Estimates for ideal, clean interfaces

When CsCl-type YAg(100) grown on monoclinic TiS3(001) is calculated with surrogate r²SCAN+rVV10 (remark: this method failed a lab check: work of separation), the work of separation W_sep is 3.9 J/m².
We ran surrogate r²SCAN+rVV10 on α-GaF3(01-12) grown on monoclinic ScTaO4(010) and found that its work of separation W_sep is 1 J/m².
When tetragonal Hf2Si(001) grown on trigonal AgScSe2(10-10) is calculated with surrogate r²SCAN+rVV10 (remark: this method failed a lab check: work of separation), the work of separation W_sep is 2.7 J/m².
We ran surrogate r²SCAN+rVV10 on La(111) on ZrN(001) (rock salt structure) (remark: this method has passed no lab check, and failed one on pairs that react) and found that its work of separation W_sep is 2.1 J/m².
We ran surrogate r²SCAN+rVV10 on tetragonal Ba2Nb5O9(001) grown on orthorhombic Ir2Si(001) and found that its work of separation W_sep is 1.9 J/m².
We ran surrogate r²SCAN+rVV10 on tetragonal Zr2Si(101) grown on L-Mg2NF(101) (remark: this method failed a lab check: work of separation) and found that its work of separation W_sep is 1.5 J/m².
We ran surrogate r²SCAN+rVV10 on tetragonal MnAl(001) grown on kesterite-type Cu2ZnGeTe4(001) (remark: this method failed a lab check: work of separation) and found that its work of separation W_sep is 2.2 J/m².
We ran surrogate r²SCAN+rVV10 on tetragonal Nb3Si(100) grown on cubic Nb3Sn(100) and found that its work of separation W_sep is 4.7 J/m².
We ran surrogate r²SCAN+rVV10 on a film of CuPd(110) on Pt-terminated PtCoO2(0001) (delafossite structure) (remark: this method has passed no lab check, and failed one on pairs that react) and found that its work of separation W_sep is 4.9 J/m².
When a film of Hf(0001) on La-terminated La2SiO5(010) (X1 oxyorthosilicate structure) is calculated with surrogate r²SCAN+rVV10 (remark: this method failed a lab check: a work of adhesion's change between two substrates), the work of separation W_sep is 1.9 J/m².
We ran surrogate r²SCAN+rVV10 on bixbyite Dy2O3(110) grown on rhombohedral MgCN2(11-20) and found that its work of separation W_sep is 1.2 J/m².
When P63/mmc NiSb(10-11) on I4/mmm Ba2SnO4(001) is calculated with surrogate r²SCAN+rVV10 (remark: this method failed a lab check: work of separation), the work of separation W_sep is 0.9 J/m².
When face-centered cubic Al(111) grown on orthorhombic IrGe(011) is calculated with surrogate r²SCAN+rVV10, the work of separation W_sep is 2.6 J/m².
We ran surrogate r²SCAN+rVV10 on Co(0001) on Nb2C(01−12) (anti-CdI2 structure) (remark: this method has passed no lab check, and failed one on pairs that react) and found that its work of separation W_sep is 3.6 J/m².
We ran surrogate r²SCAN+rVV10 on tetragonal Nb5Si3(101) grown on hexagonal WC(11-20) and found that its work of separation W_sep is 5.1 J/m².
When half-Heusler YPtSb(110) grown on α-GaF3(01-12) is calculated with surrogate r²SCAN+rVV10, the work of separation W_sep is 0.8 J/m².
We ran surrogate r²SCAN+rVV10 on tetragonal Mo5Si3(110) grown on hexagonal NbAu2(10-10) and found that its work of separation W_sep is 4.4 J/m².
We ran surrogate r²SCAN+rVV10 on Cmcm TiSi2(021) on I4/mmm Y2BiO2(101) and found that its work of separation W_sep is 1.4 J/m².
When body-centered cubic K(100) grown on hexagonal close-packed Os(0001) is calculated with surrogate r²SCAN+rVV10, the work of separation W_sep is 1.2 J/m².
When Im-3m Cr(100) on Im-3m Na(110) is calculated with surrogate r²SCAN+rVV10, the work of separation W_sep is 1 J/m².
When tetragonal PdHg(111) grown on anti-K2NiF4-type Ca4Bi2O(001) is calculated with surrogate r²SCAN+rVV10 (remark: this method failed a lab check: work of separation), the work of separation W_sep is 1.4 J/m².
We ran surrogate r²SCAN+rVV10 on tetragonal FeNi(101) grown on cubic NbO(100) and found that its work of separation W_sep is 3.9 J/m².
We ran surrogate r²SCAN+rVV10 on B1 LaBi(100) grown on CaF2-type NiSi2(111) and found that its work of separation W_sep is 1.4 J/m².
We ran surrogate r²SCAN+rVV10 on t-HfO2(001) grown on SiO2(110) (I-42d) and found that its work of separation W_sep is 2.7 J/m².